ML-r2SCAN gives cubic Nb₃₁C₃₂ (space group Pm3̄m) a speed of sound (transverse waves) of 5.20 km/s.